Predictions of a model fitted to DFT for possibly hypothetical materials.

[ML-DFT (r2SCAN)] Sc12Bi2SbTe6P3 (space group Cm): highest plasma frequency = 2.62 eV
[ML-DFT (r2SCAN)] Pd5Al4 (space group Immm): plasmonic quality −ε1/ε2 at 633 nm = 1.15